{"formula": "Y4TeO2 (001)", "sg": "Cmcm", "xc": "ML-r²SCAN", "work function φ [eV]": 3.10}
{"formula": "amorphous Co72B16Al12", "xc": "ML-r²SCAN", "remark": "a learned potential made the glass", "mass per unit volume [g/cm³]": 7.65}
{"formula": "Ge4H12N2O13Ca2", "sg": "P-1", "xc": "ML-r²SCAN+rVV10", "me* [mₑ]": 0.49}
{"formula": "P-3m1 PdTe2(0001) on P63/m Si3N4(11-20)", "xc": "ML-r²SCAN+rVV10", "remark": "this method failed a lab check", "ideal work of separation [J/m2]": 1.09}
{"formula": "Zn2Ga2Si2O9", "sg": "Pnn2", "xc": "ML-HSE", "electronic contribution to the dielectric constant": 2.98}
{"formula": "amorphous Zn0.59In0.21Ge0.2O1.305", "xc": "ML-r²SCAN", "remark": "a learned potential made the glass", "zero-frequency dielectric constant": 12.7}
{"formula": "MgBe2Te3 (110)", "sg": "Cmc2_1", "case": "from the bulk band edges", "xc": "ML-r²SCAN+rVV10", "valence band maximum below the vacuum level [eV]": 5.65}
{"formula": "TlSrMo2O6 (100)", "sg": "P4/mmm", "xc": "ML-r²SCAN", "γ_surf [J/m2]": 1.09}